Approximate values from a learned model

crystal & symmetry & method & DOS at EF [per eV per atom] \\
\hline
intermetallic Ba5Pt2Au & P-62c & ML-DFT (r2SCAN) & 0.70 \\
cobalt aluminum silicide (Co2Al2Si3) & Im-3m & ML-DFT (r2SCAN) & 0.274 \\